Formula; Symmetry; Method; Remark; Estimated bandgap [eV]
monoclinic Hg₂SeO₂F₂; P2/c, No. 13; ML-HSE06; -; 3.90
triclinic Be₂SiSnP₄; P1, No. 1; ML-DD-RSH-CAM with spin-orbit coupling; -; 1.58
Na2FeGeTe4; I-4; ML-HSE06; -; 1.47
rhombohedral (C₂P₂)(Cl₂); R3̄m, No. 166; ML-HSE06+D3; -; 2.95
triclinic MgSn₂MoSe₄Br₂Cl₂; P1̄, No. 2; ML-HSE06; -; 1.10
hexagonal TmHO; P6̄m2, No. 187; ML-HSE06; 4f levels left out; 3.86
monoclinic Te₂O₂(SO₄); C2/c, No. 15; ML-HSE06; -; 3.93
Ta3VSb12O32; P1; ML-DD-r2SCANH with spin-orbit coupling; -; 3.18
tetragonal Ba₂AlSnP; P4̄2₁m, No. 113; ML-HSE06; -; 0.05
C5H9Li2NaO6; P-1; ML-HSE06; -; 6.84
KMoO3F; P21/m; ML-HSE06; -; 4.71
orthorhombic RbKPdSe₂; Imm2, No. 44; ML-HSE06; -; 1.75
rhombohedral SrCaHf₇O₁₆; R3, No. 146; ML-HSE06; -; 6.12
monoclinic Cd₃Al₂P₄; C2/c, No. 15; ML-HSE06; -; 1.71
trigonal LiZn₂TbS₄; P3m1, No. 156; ML-HSE06; 4f levels left out; 2.83
rhombohedral AgIn₂SbO₆; R3, No. 146; ML-HSE06; -; 1.54
tetragonal AgMnF₄; I4/mcm, No. 140; ML-HSE06; -; 2.49
cubic Ca₂MnHfO₆; Fm3̄m, No. 225; ML-HSE06; -; 3.57
orthorhombic Pb₂HgF₆; Cmce, No. 64; ML-GW (G0W0@r2SCAN); -; 5.01
monoclinic NaLaMgAlN₃; C2/m, No. 12; ML-HSE06; -; 2.81
tetragonal AgCr₄I₅; I4̄, No. 82; ML-HSE06; -; 1.60
BaAg2SiTe3Se; Cm; ML-HSE06; -; 0.94
tetragonal MgZnSnO₄; P4₃22, No. 95; ML-HSE06; -; 4.01
rhombohedral Nb₂Ag₂B₂O₉; R3̄, No. 148; ML-HSE06; -; 3.58